Estimated by a model fitted to DFT

We ran ML-HSE on a Si_{i}-C_{Si} pair in diamond cubic Si and found that its Eb for (C_{Si}-Si_{i})^{-1} formed from C_{Si}^{0} + Si_{i}^{-1} (positive = bound) is 1.48 eV.

We ran estimated HSE on a Lu_{Ga}-C_{O} pair in β-Ga2O3 in C2/m and found that its Eb for Fermi energy at mid-gap (positive = bound) is -0.43 eV.

We ran surrogate HSE on a C_{Al}-Br_{O} pair in α-Al2O3 in R-3c and found that its Eb for neutral defects (positive = bound) is 4.81 eV.

When a Vac_{C}-Pt_{Si} pair in 3C-SiC is calculated with surrogate HSE, the Eb for (Pt_{Si}-Vac_{C})^{0} formed from Pt_{Si}^{-1} + Vac_{C}^{+1} (positive = bound) is 3.58 eV.